Estimates, from a fitted model

Columns: ML-estimated average volume per atom [Å³]; ML-estimated room-temperature thermal conductivity [W/(m K)]; ML-estimated melting temperature [K]
AgY6C3B6O24Cl2: 11.82 2.55 1485
OsIrO4: 10.71 37.1 1764
Sm2BeZnO5: 11.62 2.59 1865
LaZr6Se3N7: 15.68 4.64 2303
Pr3Nb4Se6S4: 21.7 1.98 1793
FeBi2Se2I3O7: 20.7 1.14 889
Al0.7Sc0.3As: 22.3 5.8 1546
Rb2PtO3: 18.63 2.25 1164
Sr3Al2Li3AsP4: 21.6 2.60 1516
SrCsP3H3Br3O6 (space group C2/m, #12): 19.45 1.11 638
Hf2Se: 20.4 10.2 2472
Tb3Sb (space group P42/n, #86): 29.0 1.39 1917
CeGe2Ir: 19.86 10.7 1768
ScFe2B5: 8.67 17.5 2069
Pr2SeO6: 13.92 2.87 1794
Yb3Mn4Si6 (space group P42/mbc, #135): 15.97 3.58 1537
KH3C4ClBrO2: 14.80 1.37 543
CrH2C5N2O6: 13.68 3.52 668
AsAgS3BrNF6: 18.43 0.67 400
CsH5Al6O6I2: 16.68 3.48 1150
Ca3AsI3 (space group Pm-3m): 34.5 1.49 1435
HoZn2CdO8: 12.13 2.39 1311
Nd21Mn8Nb12Bi7: 25.3 1.32 1288
Li3Pt: 13.97 73 1065